{"formula": "Ir2Cd3H12", "sg": "C2221, no. 20", "xc": "ML-HSE06", "predicted band-gap energy [eV]": 3.4}
{"formula": "Pd3Cu4Au4", "sg": "Immm, no. 71", "xc": "ML-HSE06", "predicted band-gap energy [eV]": 0.0}
{"formula": "Ba15Ge3W7O39", "sg": "Pm, no. 6", "xc": "ML-GW (G0W0 from r²SCAN)", "predicted band-gap energy [eV]": 2.6}
{"formula": "K2CeUTe4", "sg": "Pna21, no. 33", "xc": "ML-HSE06", "predicted band-gap energy [eV]": 1.6}
{"formula": "C16H28CuCl4O14", "sg": "P-1, no. 2", "xc": "ML-HSE06", "predicted band-gap energy [eV]": 3.3}
{"formula": "Sr2InGa3Se8", "sg": "Cmcm", "xc": "ML-HSE06", "predicted band-gap energy [eV]": 1.9}
{"formula": "MgAlSiN3", "sg": "Cc, no. 9", "xc": "ML-HSE06", "predicted band-gap energy [eV]": 5.6}
{"formula": "La3Ga5NbO14", "sg": "C2", "xc": "ML-HSE06", "predicted band-gap energy [eV]": 1.9}
{"formula": "TlInGa2Ag4O8", "sg": "P-3m1, no. 164", "xc": "ML-HSE06", "predicted band-gap energy [eV]": 1.3}
{"formula": "KYHgCl6", "sg": "P-31c, no. 163", "xc": "ML-HSE06", "predicted band-gap energy [eV]": 4.4}
{"formula": "Fr16K8Tl7IBr48", "sg": "I4/m, no. 87", "xc": "ML-HSEsol", "predicted band-gap energy [eV]": 1.6}
{"formula": "BaSm5In3Si9ON20", "sg": "P1, no. 1", "xc": "ML-HSE06", "remark": "4f levels left out", "predicted band-gap energy [eV]": 3.7}